We study Tl2Te0.99Br0.01Cl6, whose ML-estimated band gap E_g is 2.71 eV.